Estimates from a network trained on simulations for materials that may not exist (not calculations)

We ran an ML model of the study of adsorption in HSE06 (starting from r²SCAN's structures) on the (101) face of H1 Hf1 (No. 131) and found that its adsorption energy E_ads of H2O calculated with the HSE06 hybrid functional is -0.90 eV.